Surrogate-model predictions

Compound; Theory; Remark; Interface separation energy [J/m^2]
Ru(0001) [P63/mmc] grown on Y2BiO2(101) [I4/mmm]; estimated r2SCAN+rVV10; -; 1.91
SrZrO3(010) [Pnma] grown on CdSnP2(100) [I-42d]; estimated r2SCAN+rVV10; -; 0.7
Fm-3m Li2S(111) on F-43m InP(111)A; estimated r2SCAN+rVV10; -; 0.79
Fm-3m NdTe(100) on Pnnm OsAs2(101); estimated r2SCAN+rVV10; this method failed a lab check: work of separation; 1.83